Properties predicted by machine learning for materials that may not exist

Calculations on CaBrF in P4/nmm with ML-r2SCAN yield an energy of formation of -3.31 eV per atom.
Calculations on Cl6 Cr1 Sc1 in C2/m with ML-r²SCAN+U yield an energy of formation of -1.89 eV per atom.